Machine-learning estimates, not calculations

SiC (F4̄3m), silicon-vacancy-assisted migration of silicon-site hydrogen, 3C, 1- charge state by surrogate r2SCAN => migration barrier 3.58 eV